Estimated by a model fitted to DFT

At the surrogate HSE06 level, B occupying one Si site in the first coordination shell of the Ni_i defect in 3C-SiC shows a pair binding energy at total charge -1 of 0.69 eV. According to ML-HSE06, a Sr atom occupying a Hf site paired with a F_i interstitial in HfO2 in Pca21 (remark: shallow levels aren't counted) has a transition level below conduction band (0/-1) of 5.15 eV.